Estimates for ideal, clean interfaces

- Fm-3m Cu(100) on P42/mnm CrO2(100): ML-estimated r2SCAN+rVV10 work per unit area to separate the interface into two free surfaces 1.8 J/m^2
- CaHCl(001) [P4/nmm] covered by NbN(100) [Fm3̄m]: ML-estimated r2SCAN+rVV10 (remark: this method failed a lab check: work of separation) work per unit area to separate the interface into two free surfaces 0.5 J/m^2
- In(101) [I4/mmm] covered by PtTe₂(0001) [P3̄m1]: ML-estimated r2SCAN+rVV10 work per unit area to separate the interface into two free surfaces 0.6 J/m^2
- InGaP₂(100) [P4̄m2] [zincblende (110)] covered by SrNbO₃(100) [Pnma]: ML-estimated r2SCAN+rVV10 (remark: this method failed a lab check: work of separation) work per unit area to separate the interface into two free surfaces 1.4 J/m^2
- BiOCl(001) [P4/nmm] covered by PtP₂(100) [Pa3̄]: ML-estimated r2SCAN+rVV10 work per unit area to separate the interface into two free surfaces 0.5 J/m^2
- BaO(100) [Fm3̄m] covered by Pt(110) [Fm3̄m]: ML-estimated r2SCAN+rVV10 (remark: this method failed a lab check: work of separation) work per unit area to separate the interface into two free surfaces 1.9 J/m^2
- Pm-3m ErMg(110) on P42/mnm IrO2(101): ML-estimated r2SCAN+rVV10 work per unit area to separate the interface into two free surfaces 5.3 J/m^2
- YAlO₃(110) [Pnma] covered by LaAlO₃(0001) [R3̄c]: ML-estimated r2SCAN+rVV10 work per unit area to separate the interface into two free surfaces 4.3 J/m^2
- P63/m Nb3Se4(10-10) on Fm-3m SrTe(100): ML-estimated r2SCAN+rVV10 (remark: this method failed a lab check: work of separation) work per unit area to separate the interface into two free surfaces 0.8 J/m^2
- Pt3Sn(111) on RuSi(110) (caesium chloride structure): ML-estimated r2SCAN+rVV10 (remark: this method has passed no lab check, and failed one on pairs that react) reversible work per unit area to separate the interface into two free surfaces 3.2 J/m^2
- TaAs₂(201̄) [C2/m] covered by RuO₂(110) [P4₂/mnm]: ML-estimated r2SCAN+rVV10 work per unit area to separate the interface into two free surfaces 1.7 J/m^2
- Pnma Co2Si(001) on P63/mmc Tm(0001): ML-estimated r2SCAN+rVV10 work per unit area to separate the interface into two free surfaces 4 J/m^2
- Ag₃AsS₄(010) [Pmn2₁] covered by Cs₂S₃(110) [Cmc2₁]: ML-estimated r2SCAN+rVV10 work per unit area to separate the interface into two free surfaces 0.4 J/m^2
- Fm-3m Co(100) on P4/nmm Bi2OS2(001): ML-estimated r2SCAN+rVV10 (remark: this method failed a lab check: work of separation) work per unit area to separate the interface into two free surfaces 2.2 J/m^2
- NiAl(110) [Pm3̄m] covered by Bi₃Se₄(0001) [R3̄m]: ML-estimated r2SCAN+rVV10 work per unit area to separate the interface into two free surfaces 1.2 J/m^2
- Tc(0001) [P6₃/mmc] covered by Cu(100) [Fm3̄m]: ML-estimated r2SCAN+rVV10 work per unit area to separate the interface into two free surfaces 3.9 J/m^2
- KAgO(101) [I4/mmm] covered by Nb₅Si₃(101) [I4/mcm]: ML-estimated r2SCAN+rVV10 (remark: this method failed a lab check: work of separation) work per unit area to separate the interface into two free surfaces 1.8 J/m^2
- HfB₂(112̄0) [P6/mmm] covered by Nb(100) [Im3̄m]: ML-estimated r2SCAN+rVV10 work per unit area to separate the interface into two free surfaces 4.6 J/m^2
- Pb₂ZrTiO₆(110) [I4mm] [perovskite (100)] covered by NaCl(110) [Fm3̄m]: ML-estimated r2SCAN+rVV10 work per unit area to separate the interface into two free surfaces 0.8 J/m^2
- Pt(100) [Fm3̄m] covered by Cs(100) [Im3̄m]: ML-estimated r2SCAN+rVV10 work per unit area to separate the interface into two free surfaces 1.9 J/m^2
- ZrTe₅(010) [Cmcm] covered by TaN(101̄1) [P6̄2m]: ML-estimated r2SCAN+rVV10 work per unit area to separate the interface into two free surfaces 0.9 J/m^2
- Co₂FeAl(111) [Fm3̄m] covered by Nb₅Te₄(100) [I4/m]: ML-estimated r2SCAN+rVV10 work per unit area to separate the interface into two free surfaces 2 J/m^2
- I4/mmm Pt2Si(112) on P42/n Zr3Si(110): ML-estimated r2SCAN+rVV10 work per unit area to separate the interface into two free surfaces 4.2 J/m^2
- Im-3m Ra(110) on Pm-3m TiRu(111): ML-estimated r2SCAN+rVV10 work per unit area to separate the interface into two free surfaces 2.1 J/m^2